orthorhombic CaSrSi in No. 62, phosphorus atom occupying a silicon lattice site, growth conditions giving the lowest defect formation energy | ML-r2SCAN with HSE06 band edges (remark: further charges may be stable) | defect formation energy at the valence band maximum (q = +1) -0.5 eV
orthorhombic SnMn3La8O17 in No. 62, niobium atom occupying a tin lattice site, growth conditions giving the lowest defect formation energy | ML-r2SCAN with HSE06 band edges (remark: further charges may be stable) | defect formation energy at the valence band maximum (q = +1) -0.8 eV